Estimates for ideal, clean interfaces

orthorhombic Ni₂Si(001) on cubic TbHg(100) / ML-predicted r2SCAN+rVV10 / W_sep: 3.7 J m-2
Pt₃Sn(111)/ScPO₄(100) interface / ML-predicted r2SCAN+rVV10 (remark: this method failed a lab check: a work of adhesion's change between two substrates) / W_sep: 0.54 J m-2
Pbcn AlTaO4(010) on P42/mnm SnO2(100) / ML-predicted r2SCAN+rVV10 / W_sep: 1.04 J m-2
hexagonal WB₂(101̄2) on rock-salt NbN(100) / ML-predicted r2SCAN+rVV10 / W_sep: 3.19 J m-2
Rh(111)/YSi(111) interface / ML-predicted r2SCAN+rVV10 (remark: this method has passed no lab check, and failed one on pairs that react) / W_sep: 3.92 J m-2
hexagonal Mg(0001) on tetragonal ZnCN₂(110) / ML-predicted r2SCAN+rVV10 (remark: this method failed a lab check: work of separation) / W_sep: 0.59 J m-2
trigonal HfS₂(0001) on trigonal SrMg₂Sb₂(0001) / ML-predicted r2SCAN+rVV10 / W_sep: 0.48 J m-2
body-centered cubic Li(100) on rhombohedral RbHoS₂(0001) / ML-predicted r2SCAN+rVV10 (remark: this method failed a lab check: work of separation) / W_sep: 0.21 J m-2
rutile-type RuO₂(100) on MoSi2-type OsAl₂(001) / ML-predicted r2SCAN+rVV10 (remark: this method failed a lab check: work of separation) / W_sep: 2.91 J m-2
Fm-3m NiSi2(111) on Pm-3m PrB6(111) / ML-predicted r2SCAN+rVV10 / W_sep: 1.57 J m-2
orthorhombic PtF₄(010) on cubic Ar(111) / ML-predicted r2SCAN+rVV10 / W_sep: 0.22 J m-2
MgCu2-type YNi₂(100) on orthorhombic LiB₃O₅(100) / ML-predicted r2SCAN+rVV10 (remark: this method failed a lab check: work of separation) / W_sep: 1.59 J m-2